Values estimated by a neural network (not first-principles results).

Crystal; Theory; Remark; ΔVt [V]
stack with a mixed oxide of strontium (75%) and titanium (25%) between amorphous SiO2 and amorphous HfO2; ML-r²SCAN; "a learned potential made the glass; this method failed a lab check; the HfO2 is largely crystalline"; -0.921
amorphous SiO2/HfO2 with an oxide layer of 75% Ta and 25% Tb; ML-r²SCAN; "a learned potential made the glass; this method failed a lab check; the HfO2 is largely crystalline"; -0.156
stack with a mixed oxide of promethium (75%) and strontium (25%) between amorphous SiO2 and amorphous HfO2; ML-r²SCAN; "a learned potential made the glass; this method failed a lab check; the HfO2 is largely crystalline"; -0.748
stack with a mixed oxide of beryllium (50%) and tantalum (50%) between amorphous SiO2 and amorphous HfO2; ML-r²SCAN; "a learned potential made the glass; this method failed a lab check; the HfO2 is largely crystalline"; 0.017
stack with a mixed oxide of thallium (75%) and tellurium (25%) between amorphous SiO2 and amorphous HfO2; ML-r²SCAN; "a learned potential made the glass; this method failed a lab check; the HfO2 is largely crystalline"; -1.114
amorphous SiO2/HfO2 with an oxide layer of 50% Be and 50% P; ML-r²SCAN; "a learned potential made the glass; this method failed a lab check; the HfO2 is largely crystalline"; -0.133
stack with a mixed oxide of lithium (50%) and vanadium (50%) between amorphous SiO2 and amorphous HfO2; ML-r²SCAN; "a learned potential made the glass; this method failed a lab check; the HfO2 is largely crystalline"; -0.723
amorphous SiO2/HfO2 with an oxide layer of 75% Ce and 25% Ge; ML-r²SCAN; "a learned potential made the glass; this method failed a lab check; the HfO2 is largely crystalline"; -0.467
amorphous SiO2/HfO2 with an oxide layer of 75% Ac and 25% Ga; ML-r²SCAN; "a learned potential made the glass; this method failed a lab check; the HfO2 is largely crystalline"; -0.498
a-SiO2/a-HfO2 heterostructure with a ternary oxide interlayer of 50 cation% Tm and 50 cation% Sr at a cation sheet density of 10.9×10¹⁴ cm⁻²; ML-r²SCAN; "a learned potential made the glass; this method failed a lab check; the HfO2 is largely crystalline"; -0.763
stack with a mixed oxide of tin (75%) and cerium (25%) between amorphous SiO2 and amorphous HfO2; ML-r²SCAN; "a learned potential made the glass; this method failed a lab check; the HfO2 is largely crystalline"; -0.168
stack with a mixed oxide of carbon (75%) and vanadium (25%) between amorphous SiO2 and amorphous HfO2; ML-r²SCAN; "a learned potential made the glass; this method failed a lab check; the HfO2 is largely crystalline"; -0.446